| Compound | Space group | Case | Functional | Remark | Result |
|---|---|---|---|---|---|
| NiHg2B2O6(1 1 -1) surface | No. 15 | - | ML-r2SCAN | - | ionization energy 6.14 eV |
| amorphous 47.7SiO2·36TiO2·16.3Nb2O5 | - | - | ML-r2SCAN+rVV10 | a learned potential made the glass | formation energy relative to the pure elements -3.00 eV atom⁻¹ |
| amorphous Sb65Al22La13 oxynitride with 20% N | - | - | ML-HSE06 | a learned potential made the glass | estimated band gap (tail states included) 3.13 eV |
| CeScSb2 | R-3m | neutral Sb vacancy, Sb-rich | ML-r2SCAN | - | E_form 3.52 eV |